Compound, Space group, Method, Static dielectric constant
cesium copper hafnium selenide CsCuHfSe3, P1, ML-r²SCAN and r²SCAN+rVV10, 17.7